ML-r²SCAN+rVV10 with HSE06 band edges gives La(111) on ZrO2-ended BaZrO3(001) (cubic perovskite structure) an n-type Schottky barrier of 0.3 eV.
ML-r²SCAN+rVV10 with HSE06 band edges gives the interface between Ce(001) and CaF2(111) an n-type Schottky barrier of 2.1 eV.
ML-r²SCAN+rVV10 with HSE06 band edges gives CuZn(110) on PbF2(111) (fluorite structure) an n-type Schottky barrier of 2.3 eV.
ML-r²SCAN+rVV10 with HSE06 band edges gives the interface between Hf(0001) and BaO-terminated BaTiO3(001) an n-type Schottky barrier of 0.0 eV.
ML-r²SCAN+rVV10 with HSE06 band edges predicts that the interface between Ga(010) and Al2SiO5(001) has an n-type Schottky barrier of 3.3 eV.
ML-r²SCAN+rVV10 with HSE06 band edges gives the interface between Bi(0001) and LaAlO3(10−14) an n-type Schottky barrier of 1.8 eV.
ML-r²SCAN+rVV10 with HSE06 band edges predicts that the interface between Ga(010) and HfSiO4(101) has an n-type Schottky barrier of 3.2 eV.
ML-r²SCAN+rVV10 with HSE06 band edges gives the interface between Na(110) and GaPO4(01−12) an n-type Schottky barrier of 1.7 eV.
ML-r²SCAN+rVV10 with HSE06 band edges gives the interface between TiN(001) and baddeleyite-structured HfO2(001) an n-type Schottky barrier of 1.2 eV.
ML-r²SCAN+rVV10 with HSE06 band edges gives the interface between Ta(110) and Bi2O3(−101) an n-type Schottky barrier of 1.2 eV.
ML-r²SCAN+rVV10 with HSE06 band edges gives the interface between Tl(0001) and Zr-terminated SrZrO3(010) an n-type Schottky barrier of 1.7 eV.
ML-r²SCAN+rVV10 with HSE06 band edges gives the interface between Ni(111) and LiGaO2(100) an n-type Schottky barrier of 1.8 eV.
ML-r²SCAN+rVV10 with HSE06 band edges gives the interface between K(110) and corundum-structured Al2O3(01−12) an n-type Schottky barrier of 2.7 eV.
ML-r²SCAN+rVV10 with HSE06 band edges predicts that the interface between Ir(001) and PbF2(110) has an n-type Schottky barrier of 2.9 eV.
ML-r²SCAN+rVV10 with HSE06 band edges gives the interface between In(101) and MgTiO3(0001) an n-type Schottky barrier of 1.5 eV.
ML-r²SCAN+rVV10 with HSE06 band edges predicts that Ni(001) on LaInO3(100) (orthorhombic perovskite structure) has an n-type Schottky barrier of 1.4 eV.
ML-r²SCAN+rVV10 with HSE06 band edges predicts that Na(110) on In2O3(0001) (corundum structure) has an n-type Schottky barrier of -0.7 eV.
ML-r²SCAN+rVV10 with HSE06 band edges gives the interface between Pd(111) and Li2CO3(001) an n-type Schottky barrier of 4.6 eV.
ML-r²SCAN+rVV10 with HSE06 band edges gives the interface between Ni(001) and ZnO(11−20) an n-type Schottky barrier of 0.2 eV.
ML-r²SCAN+rVV10 with HSE06 band edges gives the interface between Ti(0001) and LaInO3(100) an n-type Schottky barrier of 0.6 eV.
ML-r²SCAN+rVV10 with HSE06 band edges gives the interface between Pb(111) and BaWO4(101) an n-type Schottky barrier of 2.7 eV.
ML-r²SCAN+rVV10 with HSE06 band edges predicts that Re(0001) on HfGeO4(001) (scheelite structure) has an n-type Schottky barrier of 2.1 eV.
ML-r²SCAN+rVV10 with HSE06 band edges gives the interface between Bi(0001) and ZnTiO3(0001) an n-type Schottky barrier of 2.3 eV.
ML-r²SCAN+rVV10 with HSE06 band edges predicts that the interface between NiAl(110) and Nb2O5(100) has an n-type Schottky barrier of 0.4 eV.
ML-r²SCAN+rVV10 with HSE06 band edges gives the interface between Ti(0001) and KMgF3(110) an n-type Schottky barrier of 2.6 eV.
ML-r²SCAN+rVV10 with HSE06 band edges predicts that the interface between Ir(111) and Hf-terminated SrHfO3(010) has an n-type Schottky barrier of 3.1 eV.
ML-r²SCAN+rVV10 with HSE06 band edges predicts that Os(0001) on C(111) (diamond structure) has an n-type Schottky barrier of 4.1 eV.
ML-r²SCAN+rVV10 with HSE06 band edges predicts that the interface between Rh(001) and β-gallia-structured Ga2O3(100) has an n-type Schottky barrier of 0.7 eV.
ML-r²SCAN+rVV10 with HSE06 band edges predicts that the interface between Ta(110) and NaF(001) has an n-type Schottky barrier of 2.3 eV.
ML-r²SCAN+rVV10 with HSE06 band edges gives the interface between NiAl(110) and WO3(010) an n-type Schottky barrier of -0.1 eV.
ML-r²SCAN+rVV10 with HSE06 band edges predicts that the interface between Sn(100) and MgAl2O4(001) has an n-type Schottky barrier of 3.4 eV.
ML-r²SCAN+rVV10 with HSE06 band edges gives the interface between Co(0001) and Na2O(111) an n-type Schottky barrier of 2.5 eV.